compound, space group, system, method, result
BaBiO2Br, Cmcm, at 300 K, ML-r2SCAN, monoisotopic lattice thermal conductivity 3.1 W m⁻¹ K⁻¹
triclinic BaCe₂CoN₄, "P-1, No. 2", -, ML-r2SCAN+rVV10, "κL (avg., isotopically pure, 300 K, r2SCAN-BTE) 4 W m⁻¹ K⁻¹"
trigonal Ba₄ZnCd₄S₉, "P3m1, No. 156", temperature: 300, ML-r2SCAN, "κL (avg., isotopically pure, 300 K, r2SCAN-BTE) 1.2 W m⁻¹ K⁻¹"
tetragonal TaOsSb₃, "P-4c2, No. 116", -, ML-r2SCAN, "κL (avg., isotopically pure, 300 K, r2SCAN-BTE) 7 W m⁻¹ K⁻¹"
rhombohedral Sr₆CdSn(BO₃)₆, "R-3, No. 148", temp. 300 K, ML-r2SCAN, monoisotopic lattice thermal conductivity 1.7 W m⁻¹ K⁻¹
rhombohedral Co₃Sc₄O₆F₆, "R3, No. 146", temp. 300 K, ML-r2SCAN+U, monoisotopic lattice thermal conductivity 5 W m⁻¹ K⁻¹
ScAlZnSi3S7, Imma, temperature: 300, ML-r2SCAN, "κL (avg., isotopically pure, 300 K, r2SCAN-BTE) 5 W m⁻¹ K⁻¹"
Mg2TeS, Pna21, -, ML-r2SCAN, "κL (avg., isotopically pure, 300 K, r2SCAN-BTE) 7 W m⁻¹ K⁻¹"